Properties predicted by machine learning for real and hypothetical materials:

Crystal & Space group & Method & Transverse sound velocity [km s⁻¹] \\
\hline
Cu4ZnS4 & I-42m & ML-r2SCAN & 2.5 \\
Ca8RuPt2 & C2/m & ML-r2SCAN & 1.9 \\
YPdSn & P-62m & ML-r2SCAN & 2.5 \\
VNi2Ru & P4/mmm & ML-r2SCAN & 3.6 \\
Y3MnAl3Si2 & P-62m & ML-r2SCAN & 4.0 \\
La7MnAl3Si4Pd5 & P-4m2 & ML-r2SCAN & 2.2 \\
Cs10Ac2LuFe7O18 & P-3m1 & ML-r2SCAN+U & 2.0 \\
MgZn2S3 & Cc & ML-r2SCAN & 2.9 \\
Ba8ZnAgAu & C2/m & ML-r2SCAN & 1.2 \\
MgTiPdIn & P4mm & ML-r2SCAN & 2.5 \\
Sc4Ti2Pd6AuO2 & I41/amd & ML-r2SCAN & 2.4 \\
Zr4Nb2Pb3Se4O12 & I4/mmm & ML-r2SCAN+rVV10 & 2.7 \\
ZnBe2Te3 & Cc & ML-r2SCAN+rVV10 & 2.6 \\
InAuO2 & R-3m & ML-r2SCAN & 1.9 \\
La3P3Co8 & Immm & ML-r2SCAN & 2.7 \\
LaCo2Ga2C & P4/mmm & ML-r2SCAN & 3.3 \\
ScZn5Ag2 & I4/mmm & ML-r2SCAN & 2.2 \\
Mg2Pt3In & P4/mmm & ML-r2SCAN & 2.2 \\
CaTiSi & Pnma & ML-r2SCAN & 3.8 \\
La2Rh4Ge3Si & P-4m2 & ML-r2SCAN & 2.4 \\
Al2TeO6 & Pnnm & ML-r2SCAN & 4.7 \\
La4InSb2 & I-42d & ML-r2SCAN+rVV10 & 2.0 \\
Zr2GeSi & Pmc21 & ML-r2SCAN & 3.7 \\
MnTiGeO6 & P42nm & ML-r2SCAN+U & 5.0 \\